# Properties predicted by machine learning for real and hypothetical materials (not simulated directly)

ML-r²SCAN predicts that IrCu₇ (P3m1, trigonal) has an average sound velocity of 2.60 km/s.